Rough figures, taken from calculations and perturbed at random.

For a vacancy of Ga next to interstitial F in wurtzite GaN (P63mc) (remark: v_Ga–F_i(0) can rearrange into a lower defect; v_Ga–F_i can rearrange into a lower defect), we find the approximate HSE06 (1+/0) CTL above the VBM to be 1.3 eV.
Based on approximate PBE0, the (1+/0) CTL above the VBM for a vacancy of Be next to interstitial H in wurtzite BeO (P63mc) is estimated at about 1.1 eV.
In approximate r2SCAN, the (0/2−) CTL above the VBM associated with the magnesium–hydrogen complex (Mg$_\text{B}$–H$_\text{i}$) in hexagonal boron nitride is about 3.8 eV.
The table lists the approximate HSE06 (1−/3−) CTL above the VBM for the carbon–phosphorus complex (C$_\text{Si}$–P$_\text{Si}$) in beta-trisilicon tetranitride (P6$_{3}$/m) as about 4.8 eV.
For the yttrium–yttrium complex (Y$_\text{Hf}$–Y$_\text{Hf}$) in monoclinic hafnium(IV) oxide (remark: the host may rearrange around Y_Hf–Y_Hf(+1)), we find the approximate PBE0 (1+/0) CTL above the VBM to be about 0.20 eV.
What does approximate r2SCAN give for the (2−/3−) CTL above the VBM of the zinc–vacancy complex (Zn$_\text{Ga}$–V$_\text{Ga}$) in CuAu-type InGaAs$_{2}$ (compositionally ordered alloy) (remark: Zn_Ga–v_Ga(-2) is lower with its parts further apart; the host may rearrange around Zn_Ga–v_Ga(-2); Zn_Ga–v_Ga can rearrange into a lower defect; at or just beyond a band edge in HSE06)? about 0.7 eV.
The approximate HSE06 functional places the (0/2−) CTL above the VBM for the fluorine–nitrogen complex (F$_\text{O}$–N$_\text{O}$) in hexagonal germanium(IV) oxide (remark: F_O–N_O(0) has rearranged away from the named sites; at or just beyond a band edge in HSE06) at 6.10 eV.
For the (1+/0) CTL above the VBM of the indium–tellurium complex (In$_\text{Si}$–Te$_\text{Si}$) in diamond cubic elemental silicon (Fd-3m), approximate HSE06 yields about 1.2 eV.
For reference, the approximate PBE0 (4+/1+) CTL above the VBM for the arsenic–nitrogen complex (As$_\text{Ge}$–N$_\text{O}$) in rutile germanium(IV) oxide (P4$_{2}$/mnm) (remark: As_Ge–N_O(+4) has rearranged away from the named sites; As_Ge–N_O(+4) may not be converged) is 0.77 eV.
The predicted (2−/3−) CTL above the VBM for the strontium–tungsten complex (Sr$_\text{Hf}$–W$_\text{Hf}$) in HfZrO$_{4}$ (hafnium zirconate) (Pc, compositionally ordered alloy), using approximate r2SCAN, is about 4.75 eV.
When the oxygen–silicon complex (O$_\text{As}$–Si$_\text{Al}$) in cubic aluminium arsenide is treated with approximate r2SCAN, the (2+/1+) CTL above the VBM is about 0.2 eV.
Q: What is the approximate HSE06 (1+/0) CTL above the VBM for the fluorine–germanium complex (F$_\text{C}$–Ge$_\text{Si}$) in 4H-carborundum? A: 3.3 eV.
Our approximate HSE06 estimate of the (1+/0) CTL above the VBM for a lithium atom occupying a zinc lattice site in InGaZnO$_{4}$ (indium gallium zinc oxide) (P2/m, compositionally ordered alloy) is -0.47 eV.
We report the approximate r2SCAN (0/1−) CTL above the VBM for the aluminum–nickel complex (Al$_\text{Si}$–Ni$_\text{i}$) in diamond cubic elemental silicon as -0.03 eV.
Modelling the beryllium–gallium complex (Be$_\text{Si}$–Ga$_\text{Si}$) in 4H-carborundum with approximate r2SCAN, one finds that the (2−/3−) CTL above the VBM is about 1.4 eV.
At the approximate r2SCAN level, the (7+/5+) CTL above the VBM for a nitrogen atom occupying an oxygen lattice site in A-lanthanum sesquioxide (remark: the host may rearrange around N_O(+7); N_O(+7) may not be converged; the host may rearrange around N_O(+5); N_O(+5) may not be converged) is -0.8 eV.
